Output of a DFT surrogate for possibly hypothetical materials (not first-principles results):

compound & symmetry & case & functional & result \\
\hline
Mn$_{3}$MoO$_{6}$ & R$\bar{3}$ & - & ML-r2SCAN+U & total magnetic moment per atom 0.058 μB/atom \\
Ca4BeCoSi4O14 & P-4 & - & ML-r2SCAN+U and HSE06 & maximum TSM electromechanical coupling k² 0.7 % \\
ordered CdGe$_{0.5}$Si$_{0.5}$N$_{2}$ & I$\bar{4}$ & - & ML-r2SCAN+rVV10 shifted to the HSE06 gap & refractive index at 589 nm 2.39 \\
ZrZn$_{2}$Sn & C222$_{1}$ & - & ML-r²SCAN & total magnetic moment per atom 0.000 μB/atom \\
SSe$_{2}$ & C2/m & - & ML-r2SCAN+rVV10 and r2SCAN & E$_{b}$ (electron polaron) 3 meV \\
MgIn$_{2}$O$_{2}$Se$_{2}$ & Cmc2$_{1}$ & - & ML-r2SCAN+rVV10 and r2SCAN & hole Fröhlich coupling constant 1.84 \\
Sr$_{2}$AlSbP & P2$_{1}$/m & - & ML-r2SCAN+rVV10 & absorption cross section per particle volume (C$_{abs}$/V) for a small sphere immersed in water, 400 to 700 nm 10.1 μm²/μm³ \\
CoPtZn$_{6}$ & Fmmm & - & ML-r²SCAN & Young's modulus 120 GPa \\
Ac2GeO5 & P21/c & - & ML-r²SCAN & average phonon frequency 309 1/cm \\
La5N4As & I4/mmm & - & ML-r2SCAN+rVV10 & single-crystal elastic constant C44 38.9 GPa \\
MnTi(TaO$_{4}$)$_{2}$ & P2$_{1}$/m & T = 300 K & ML-r2SCAN+U & lattice thermal diffusivity 1.66 mm²/s \\
RbSmHgS$_{3}$ & Cmcm & - & ML-r2SCAN+rVV10 & m$_{e}$* (DOS) 0.34 m₀ \\